# A fitted model's guesses for known or invented materials

With ML-r2SCAN, we obtain for Al with Mg in solid solution (450 K) a free energy of segregation to grain boundaries of -0.34 eV.
With ML-r2SCAN+rVV10 with HSE06 band edges, we obtain for O vacancy in SbAsO3 [P21/c] (in the growth that favours it most) (remark: further charges may be stable) a formation energy with Fermi level in mid gap of 1.35 eV.